Estimated by a model fitted to DFT

| compound | space group | case | theory | result |
|---|---|---|---|---|
| ZnO | P63mc | Co(i) carrying total charge +1, wurtzite | ML-estimated r2SCAN | migration barrier 0.69 eV |
| 4H-SiC | - | As_Si + V_Si complex [-1] | ML-HSE06 | long-range migration barrier 4.06 eV |
| wurtzite beryllium monoxide | No. 186 | interstitial vanadium diffusion, 3+ charge state | ML-estimated HSE06 hybrid DFT | migration barrier 1.86 eV |
| ZrSiO4 | I41/amd | diffusing Sb interstitials with charge -1, zircon-type | ML-predicted HSE06 | migration barrier 0.51 eV |
| zinc-blende AlAs | - | Zr_Al–V_Al pair with charge -2 | ML-estimated r2SCAN | migration barrier 1.96 eV |
| Cu2O | Pn-3m | Si migration by the interstitial mechanism, cuprite, charge +4 | ML-r2SCAN | kinetic barrier to long-range diffusion 1.12 eV |
| CoSi2 | - | Pt_Si–V_Si complex, fluorite-type | ML-r2SCAN | hopping barrier for long-range diffusion 2 eV |
| SnO2 | - | interstitially diffusing As with charge +1, rutile | ML-predicted HSE06 | migration barrier 0.82 eV |
| HfZrO4 | Pc | diffusing Ca interstitials in charge state +2, ordered ferroelectric | ML-estimated HSE06 | energy barrier for diffusion (excluding formation) 2.16 eV |
| quartz-type GeO2 | - | Co(i)^+1 | ML-estimated r2SCAN | activation energy for migration 0.3 eV |
| LaAlO3 | R-3c | Ga_i^+3, rhombohedral | ML-predicted HSE06 | migration barrier 0.98 eV |
| Sc2O3 | - | interstitial Sn atoms in charge state 0, bixbyite | ML-estimated HSE06 | diffusion barrier 1.17 eV |
| Ga2O3 | C2/m | Ni atom at an interstitial site in the +3 charge state, β-phase | ML-predicted HSE06 | diffusion barrier 0.59 eV |
| diamond | - | Hf on C moving with a neighbouring V_C with charge -2 | surrogate HSE06 | diffusion barrier 8.69 eV |
| GaSb | F-43m | Ca_Ga with a neighbouring V_Ga in the -4 charge state, zinc-blende | ML-r2SCAN | migration barrier 2.14 eV |
| zinc-blende BAs | - | +2 state of the Ge_B-V_B pair | estimated HSE06 | energy barrier for diffusion (excluding formation) 4.32 eV |